Crystal  Space group  Method  Remark  Result
melt-quenched amorphous SiO2–K2O–P2O5–Na2O (64.9 mol% SiO2, 22.3 mol% K2O, 6.8 mol% P2O5, 6.1 mol% Na2O)  -  ML-r²SCAN with HSE06's shift  a learned potential made the glass; this method failed a lab check  estimated Tauc optical gap 5.99 eV
tetragonal CuInS2(110) with a tetragonal ZnAl2Se4(001) overlayer  -  ML-r²SCAN+rVV10 with HSE06 band edges  -  valence-band offset (ZnAl2Se4 minus CuInS2) -0.58 eV
Ge1−xSnx (x = 0.09375)/InxAl1−xP (x = 0.5625) heterostructure (substrate: In0.125Ga0.875As(001))  -  ML-HSE06 + SOC  this method failed a lab check  conduction-band offset (In0.5625Al0.4375P minus Ge0.90625Sn0.09375) 0.34 eV
ZnP3  Pmmn  ML-r2SCAN meta-GGA  without LO-TO splitting  maximum zone-center phonon frequency (no LO-TO splitting) 461 1/cm